Co2B (110) deposited on AgAlTe2 (101) / ML-r2SCAN+rVV10 with HSE06 band edges (remark: this method failed a lab check) / n-type Schottky barrier: 1.24 eV
MgAg6Sn (P-6m2) / ML-r²SCAN / ρ(300 K): 8.9 μΩ cm
LaS/SiGe (110) metal-semiconductor junction / ML-r²SCAN / interfacial energy: 0.86 J/m2
Co-terminated CoSi (111)–Pb (001) interface / ML-r2SCAN+rVV10 (remark: this method failed a lab check) / separation work: 1.62 J/m2
C17H18Te2N2O (C2/c) / ML-r2SCAN+rVV10 / average electron effective mass: 3.6 m0
Au3In/Ge (001) metal-semiconductor junction / ML-r2SCAN with HSE06 band edges (remark: this method failed a lab check) / n-type Schottky barrier: 0.68 eV
junction between CdS1−xTex (x = 0.375) and ZnxMg1−xTe (x = 0.5625), (001) orientation, at the in-plane lattice constant of ZnTe / ML-HSE06 with spin–orbit coupling (remark: this method failed a lab check) / CBO (second layer − the first layer): 1.32 eV
ordered TiGe0.125Si0.875 (P-1), Ge and Si on each other's sites, charge: 0 / ML-r²SCAN / energy cost of swapping two nearby atoms: -0.02 eV
HfAlZnGe (P1) / ML-r²SCAN / formation energy from the elements: -0.36 eV per atom
SiTe2 (0001) deposited on TiC (100) / ML-r2SCAN+rVV10 (remark: this method failed a lab check) / ideal work of separation (W_sep): 0.63 J/m2
SiO2/Mo3Pb interface / ML-r²SCAN (remark: a learned potential made the glass) / work of separation with slabs frozen at the interface geometry: 0.17 J/m2
P-4m2 InGaAs2(112) [zincblende (110)] on Pnnm InS(010) / ML-r2SCAN+rVV10 with HSE06 band edges / VBO (film − the substrate): 0.73 eV
ordered ZnSn0.5Si0.5As2 (I-4), point defect Sb(Sn) / ML-DD-RSH-CAM (remark: further charges may be stable) / E(+1/0) - E_VBM: 1.25 eV
C (P6_3/mmc), dilute Au solute / ML-r2SCAN+rVV10 / enthalpy of solution from the pure element: 7.25 eV
ScHfZn (P-62m) / ML-r²SCAN / shear modulus: 45.0 GPa
two-layer Mg2Tl2S5 / ML-r2SCAN+rVV10 (remark: this method failed a lab check) / work of adhesion (Wad): 0.324 J/m2